| Crystal | Space group | System | Method | Result |
|---|---|---|---|---|
| CdAlSbS | Pca21 | temperature: 300 | ML-r²SCAN | Tr(κL)/3 of the isotopically pure material at 300 K (BTE, r2SCAN functional) 6.3 W m⁻¹ K⁻¹ |
| Ca3 Hf5 O20 Sr2 V2 | P-1 | temperature: 300 | ML-r²SCAN | Tr(κL)/3 of the isotopically pure material at 300 K (BTE, r2SCAN functional) 1.68 W m⁻¹ K⁻¹ |
| Ca1 La2 Te4 | P2/m | - | ML-r2SCAN+rVV10 | Tr(κL)/3 of the isotopically pure material at 300 K (BTE, r2SCAN functional) 2.94 W m⁻¹ K⁻¹ |
| CsP7 | Pbcm | at 300 K | ML-r2SCAN+rVV10 | lattice contribution to thermal conductivity in the isotopically pure limit 1.03 W m⁻¹ K⁻¹ |
| Ac1 B1 S3 | Pna21 | 300 K | ML-r²SCAN | lattice contribution to thermal conductivity in the isotopically pure limit 1.37 W m⁻¹ K⁻¹ |
| Rb3Cu7PClO8 | C2 | at 300 K | ML-r²SCAN | lattice contribution to thermal conductivity in the isotopically pure limit 0.68 W m⁻¹ K⁻¹ |
| K3 O8 Ta1 | I-42m | 300 K | ML-r²SCAN | lattice contribution to thermal conductivity in the isotopically pure limit 0.97 W m⁻¹ K⁻¹ |
| Ac2 H4 Se1 | R-3m | temperature: 300 | ML-r2SCAN+rVV10 | Tr(κL)/3 of the isotopically pure material at 300 K (BTE, r2SCAN functional) 11.3 W m⁻¹ K⁻¹ |
| F7 Nb1 Sr1 | P21/m | 300 K | ML-r²SCAN | lattice contribution to thermal conductivity in the isotopically pure limit 1.11 W m⁻¹ K⁻¹ |
| Nd8 O16 Pb1 Sn3 | Pnma | 300 K | ML-r²SCAN | lattice contribution to thermal conductivity in the isotopically pure limit 2.17 W m⁻¹ K⁻¹ |
| MgGeN2 | Pna21 | at 300 K | ML-r²SCAN | lattice contribution to thermal conductivity in the isotopically pure limit 71 W m⁻¹ K⁻¹ |
| Al2 S2 Se1 | P-43m | 300 K | ML-r2SCAN+rVV10 | lattice contribution to thermal conductivity in the isotopically pure limit 12.7 W m⁻¹ K⁻¹ |
| Co1 N1 O3 Zn3 | P3m1 | temperature: 300 | ML-r²SCAN | Tr(κL)/3 of the isotopically pure material at 300 K (BTE, r2SCAN functional) 33 W m⁻¹ K⁻¹ |
| ordered Mg0.75Zn0.25O | Pmn21 | 300 K | ML-r²SCAN | lattice contribution to thermal conductivity in the isotopically pure limit 35 W m⁻¹ K⁻¹ |
| Mg3(MoO3)2(OH)2 | P21/c | at 300 K | ML-r²SCAN | lattice contribution to thermal conductivity in the isotopically pure limit 7.9 W m⁻¹ K⁻¹ |
| Ag1 Al1 Se1 Te1 | I212121 | 300 K | ML-r2SCAN+rVV10 | lattice contribution to thermal conductivity in the isotopically pure limit 0.64 W m⁻¹ K⁻¹ |
| DyAgSeS | P21 | at 300 K | ML-r²SCAN | lattice contribution to thermal conductivity in the isotopically pure limit 1.18 W m⁻¹ K⁻¹ |
| B1 P1 Se3 Te1 | P1 | temperature: 300 | ML-r2SCAN+rVV10 | Tr(κL)/3 of the isotopically pure material at 300 K (BTE, r2SCAN functional) 4.6 W m⁻¹ K⁻¹ |
| Cs2 H52 Mg25 | I-42m | - | ML-r²SCAN | Tr(κL)/3 of the isotopically pure material at 300 K (BTE, r2SCAN functional) 4.9 W m⁻¹ K⁻¹ |
| Nd2WO6 | Pmn21 | - | ML-r²SCAN | Tr(κL)/3 of the isotopically pure material at 300 K (BTE, r2SCAN functional) 2.18 W m⁻¹ K⁻¹ |
| Be2 S4 Sn1 | Cmmm | 300 K | ML-r2SCAN+rVV10 | lattice contribution to thermal conductivity in the isotopically pure limit 13.0 W m⁻¹ K⁻¹ |
| F3 Ga1 | P63/m | 300 K | ML-r²SCAN | lattice contribution to thermal conductivity in the isotopically pure limit 6.9 W m⁻¹ K⁻¹ |
| Ca3 O8 Si3 W1 | P-1 | 300 K | ML-r2SCAN+rVV10 | lattice contribution to thermal conductivity in the isotopically pure limit 3.3 W m⁻¹ K⁻¹ |
| Ca2 O16 Zr7 | R-3 | - | ML-r²SCAN | Tr(κL)/3 of the isotopically pure material at 300 K (BTE, r2SCAN functional) 4.9 W m⁻¹ K⁻¹ |
| Ga4 Mg1 Sb4 Se1 | R3m | - | ML-r²SCAN | Tr(κL)/3 of the isotopically pure material at 300 K (BTE, r2SCAN functional) 16.1 W m⁻¹ K⁻¹ |
| K4AlFeF10 | P-1 | at 300 K | ML-r2SCAN+U | lattice contribution to thermal conductivity in the isotopically pure limit 0.95 W m⁻¹ K⁻¹ |
| Cs1 Cu1 Ga2 Te4 | I-4 | temperature: 300 | ML-r²SCAN | Tr(κL)/3 of the isotopically pure material at 300 K (BTE, r2SCAN functional) 1.38 W m⁻¹ K⁻¹ |
| Ca1 O4 Tb2 | P21/c | 300 K | ML-r2SCAN+U | lattice contribution to thermal conductivity in the isotopically pure limit 2.52 W m⁻¹ K⁻¹ |
| Cu1 Mo1 O4 | R-3 | temperature: 300 | ML-r²SCAN | Tr(κL)/3 of the isotopically pure material at 300 K (BTE, r2SCAN functional) 2.01 W m⁻¹ K⁻¹ |
| Na1 Ni1 O4 Sn1 | Imma | 300 K | ML-r2SCAN+U | lattice contribution to thermal conductivity in the isotopically pure limit 9.6 W m⁻¹ K⁻¹ |
| BaCdW2O8 | I-42d | at 300 K | ML-r²SCAN | lattice contribution to thermal conductivity in the isotopically pure limit 1.06 W m⁻¹ K⁻¹ |
| Ga1 N2 Y1 | R3m | temperature: 300 | ML-r²SCAN | Tr(κL)/3 of the isotopically pure material at 300 K (BTE, r2SCAN functional) 20.9 W m⁻¹ K⁻¹ |